compound	symmetry	functional	electron effective mass m* [m0]
Cu4Te3As4Pb18O50	R3, rhombohedral	ML-r²SCAN+rVV10	5.8
Co3B32H25O8	I-4, tetragonal	ML-r²SCAN+rVV10	9.5
LiReO2F4	C2, monoclinic	ML-r²SCAN+rVV10	17.0
BiRhO3	I4/m, tetragonal	ML-r2SCAN	0.99
SbFe2O2(PO4)	Pnma, orthorhombic	ML-r²SCAN+U	1.23
ScMoO4	I41md, tetragonal	ML-r²SCAN+U	2.52
RbInSiSe4	C2/m	ML-r²SCAN+rVV10	0.62
Si(SeO4)2	C2/c, monoclinic	ML-r²SCAN+rVV10	0.74